Output of a DFT surrogate for possibly hypothetical materials:

According to ML-r2SCAN with HSE06 band edges, a Mg substitutional on Er in potassium erbium oxide KErO2 (R-3m, #166) (remark: further charges may be stable; 4f levels left out) has a transition level above valence band (0/-1) of 1.22 eV.
At the ML-DD-RSH-CAM level, Ge on P's site in In26GaP27 (F-43m) (remark: further charges may be stable) shows a transition level above valence band (0/-1) of 0.23 eV.
At the ML-r2SCAN with HSE06 band edges level, an O substitutional on P in BeGaSiP3 (P222, #16) (remark: further charges may be stable) shows a transition level above valence band (0/-1) of 1.32 eV.
At the ML-DFT-HSE06 level, a F substitutional on O in CsHf4O7N (P2/m, #10) (remark: further charges may be stable) shows a transition level above valence band (0/-1) of 4.81 eV.
According to ML-r2SCAN with HSE06 band edges, Ni on Ag's site in AgP3Se6 (C2) (remark: further charges may be stable) has a transition level above valence band (0/-1) of 1.15 eV.
According to ML-r2SCAN with HSE06 band edges, Cu on Mg's site in BaMgZnP2 (P3m1) (remark: further charges may be stable) has a transition level above valence band (0/-1) of 0.21 eV.
At the ML-r2SCAN with HSE06 band edges level, a Cr substitutional on Dy in rhombohedral dysprosium oxyfluoride (remark: further charges may be stable; 4f levels left out) shows a transition level above valence band (0/-1) of 4.23 eV.
At the ML-DFT-HSE06 level, the H vacancy in K2Sb(NH2)6 (R-3, #148) (remark: further charges may be stable) shows a transition level above valence band (0/-1) of 1.36 eV.